Estimates for ideal, clean interfaces

{"compound": "Hf3AlN(001) deposited on Pd3B(010)", "method": "ML-r2SCAN+rVV10", "work of separation [J/m²]": 3.9}
{"compound": "Fm-3m ThSe(100) on P42/mnm SnO2(100)", "method": "ML-r2SCAN+rVV10", "remark": "this method failed a lab check: work of separation", "work of separation [J/m²]": 3.1}
{"compound": "Ag2O3(010) deposited on cubic C(110)", "method": "ML-r2SCAN+rVV10", "work of separation [J/m²]": 4.1}
{"compound": "RuAl(110) on SrVO3(110) (cubic perovskite structure)", "method": "ML-r2SCAN+rVV10", "remark": "this method has passed no lab check, and failed one on pairs that react", "work of separation [J/m²]": 1.8}
{"compound": "Ta2AlC(0001) deposited on TeO3(0001)", "method": "ML-r2SCAN+rVV10", "remark": "this method failed a lab check: work of separation", "work of separation [J/m²]": 7.1}
{"compound": "In(101) deposited on BiOBr(001)", "method": "ML-r2SCAN+rVV10", "remark": "this method failed a lab check: work of separation", "work of separation [J/m²]": 0.3}
{"compound": "Ba2ZnSb2(010) deposited on ZnCN2(110)", "method": "ML-r2SCAN+rVV10", "work of separation [J/m²]": 0.8}
{"compound": "Nb(110) on NbSi2(11−21) (C40 structure)", "method": "ML-r2SCAN+rVV10", "remark": "this method has passed no lab check, and failed one on pairs that react", "work of separation [J/m²]": 4.2}